Estimates for ideal, clean interfaces

{"compound": "Mo2GaC(10-10) on a NbP(101) substrate", "method": "surrogate r²SCAN+rVV10", "work of separation [J/m²]": 2.43}
{"compound": "HgCdO2(100) on a PbTe(111) substrate", "method": "surrogate r²SCAN+rVV10", "work of separation [J/m²]": 0.48}
{"compound": "P4/mmm CoPt(100) on P63/mmc AlTi4N3(0001)", "method": "surrogate r²SCAN+rVV10", "work of separation [J/m²]": 5.74}
{"compound": "BaZnO2(0001) on a MgAl2Se4(0001) substrate", "method": "surrogate r²SCAN+rVV10", "work of separation [J/m²]": 0.22}
{"compound": "TiRe(110) on an Al(111) substrate", "method": "surrogate r²SCAN+rVV10", "work of separation [J/m²]": 4.41}
{"compound": "HfB2(0001) on a MgCl2(0001) substrate", "method": "surrogate r²SCAN+rVV10", "remark": "this method failed a lab check: work of separation", "work of separation [J/m²]": 0.38}
{"compound": "PdHg(101) on a MgTa2O6(100) substrate", "method": "surrogate r²SCAN+rVV10", "remark": "this method failed a lab check: work of separation", "work of separation [J/m²]": 0.62}
{"compound": "WC(10-11) on a TiAlN2(110) [rock salt (100)] substrate", "method": "surrogate r²SCAN+rVV10", "work of separation [J/m²]": 2.55}
{"compound": "Ti3AlN(111) on an Al(110) substrate", "method": "surrogate r²SCAN+rVV10", "work of separation [J/m²]": 2.94}
{"compound": "HoHg(111) on a PtGeSe(010) substrate", "method": "surrogate r²SCAN+rVV10", "remark": "this method failed a lab check: work of separation", "work of separation [J/m²]": 2.48}
{"compound": "Os(10-11) on an Ag3PSe4(010) substrate", "method": "surrogate r²SCAN+rVV10", "remark": "this method failed a lab check: work of separation", "work of separation [J/m²]": 2.41}
{"compound": "Pm-3m NbO(100) on Fm-3m Rh(100)", "method": "surrogate r²SCAN+rVV10", "work of separation [J/m²]": 5.34}
{"compound": "PrHg(110) on a MoP2(021) substrate", "method": "surrogate r²SCAN+rVV10", "work of separation [J/m²]": 2.26}
{"compound": "hexagonal La(0001) on a Ti2GaC(0001) substrate", "method": "surrogate r²SCAN+rVV10", "work of separation [J/m²]": 2.8}
{"compound": "Cs(110) on a Hf2S(10-12) substrate", "method": "surrogate r²SCAN+rVV10", "work of separation [J/m²]": 0.73}
{"compound": "SrNb2O6(011) on a RbN3(100) substrate", "method": "surrogate r²SCAN+rVV10", "work of separation [J/m²]": 0.65}